Learned estimates of DFT results for materials that may not exist (not calculations)

Calculations on amorphous Si80Sb20 oxide with ML-r2SCAN+rVV10 (remark: a learned potential made the glass) yield an energy of formation ΔE<sub>f</sub> of -2.65 eV atom⁻¹. With ML-r2SCAN+rVV10 with HSE06 band edges, we obtain for P21/m NbSe3(001) on F-43m ZnS(110) (remark: this method failed a lab check) a φ<sub>Bn</sub> of 1.93 eV. With ML-r²SCAN, we obtain for MnTl<sub>3</sub>V<sub>3</sub>ZnFe<sub>3</sub>S<sub>11</sub> (C2/c) a hole effective mass m<sub>h</sub>* of 7.5 m_0. Calculations on the Sc<sub>2</sub>O<sub>3</sub>(100)/Bi<sub>2</sub>Se<sub>3</sub>(0001) heterointerface with ML-r2SCAN+rVV10 with HSE06 band edges yield a valence band offset ΔE<sub>v</sub> (positive if lower in Bi<sub>2</sub>Se<sub>3</sub>) of -1.79 eV. With ML-r²SCAN, we obtain for ZnInGaSeS<sub>3</sub> (P1) (remark: without LO-TO splitting) a maximum zone-center phonon frequency (no LO-TO splitting) of 343 cm-1. Calculations on YBi<sub>3</sub>O<sub>4</sub>Cl<sub>4</sub> (Pmm2) with ML-r2SCAN+rVV10 yield an estimated bandgap of 3.07 eV. With ML-r2SCAN+U+rVV10, we obtain for LiNi<sub>2</sub>CoF<sub>8</sub> (P1) a hole effective mass m<sub>h</sub>* of 16.9 m_0. Calculations on Ta<sub>3</sub>P<sub>2</sub> (I4/mmm) with ML-r2SCAN+rVV10 yield a bulk modulus of 198 GPa.